crystal	symmetry	system	theory	remark	result
AgMg(110) on NaTaO3(001) (orthorhombic perovskite structure)	-	-	ML-r2SCAN+rVV10	this method failed a lab check	reversible work per unit area to separate the interface into two free surfaces 1.02 J/m^2
ScPdGa	Pnma	Ga and Pd on each other's sites, charge: 0	ML-DFT (r2SCAN)	-	E_f (close antisite pair) 0.81 eV
junction between Ga0.8125Al0.1875As and Ga0.875In0.125As on a (001) In0.0625Ga0.9375P substrate	-	-	ML-HSE06 with spin–orbit coupling	this method failed a lab check	CBO (second layer relative to the first layer) -0.21 eV
amorphous Si65Te35 oxynitride with 50% N	-	-	ML-DFT (r2SCAN)	a learned potential made the glass	static dielectric constant ε0 10.4
Ga3O3N	R-3m, rhombohedral	nitrogen-on-oxygen antisite	ML-r2SCAN with HSE06 band edges	further charges may be stable	(-/0) CTL above the VBM 1.29 eV
Al11O15N	P1, triclinic	-	ML-DFT (r2SCAN)	-	static k value 8.7
Al2U3O12	Pbcn, orthorhombic	-	ML-DFT (r2SCAN)	-	conduction-band effective mass 33 m_e
La4TeS3	P63/mmc, hexagonal	(Te_La + La_Te) defect complex, charge: 0	ML-DFT (r2SCAN)	-	E_f (close antisite pair) 6.73 eV
Ba4Al2Te2S5	P4/mbm, tetragonal	-	ML-DFT (r2SCAN)	-	ε∞ (r2SCAN) 5.28
TiAl(101) coating on In2O3(110) (bixbyite type)	-	-	ML-r2SCAN+rVV10	this method failed a lab check	reversible work per unit area to separate the interface into two free surfaces 2.84 J/m^2
Ga2SeS2	Cc, monoclinic	(010) slab, from the bulk band edges	ML-hybrid DFT (HSE06)	-	ionisation energy 6.44 eV
ScOBr	P4/nmm, tetragonal	scandium interstitial	ML-hybrid DFT (HSE06)	further charges may be stable	(0/+) CTL above the VBM 4.21 eV
IrSbTe	P213, cubic	fluorine-on-tellurium substitution	ML-hybrid DFT (HSE06)	further charges may be stable	(-/0) CTL above the VBM 1.15 eV
amorphous Zr0.7Hf0.19La0.06Ti0.05Ox	-	-	ML-r2SCAN with HSE06's shift	a learned potential made the glass; this method failed a lab check	predicted Tauc gap energy ET 4.77 eV
amorphous Al0.6La0.3Si0.1Ox	-	-	an ML model of a learned potential	-	density (d) 4.08 g/cm^3
amorphous Al-P-Si-O-N (cation ratio Al:P:Si = 77:16:7, N/(N+O) = 0.5)	-	-	ML-r2SCAN with HSE06's shift	a learned potential made the glass; this method failed a lab check	predicted Tauc gap energy ET 4.71 eV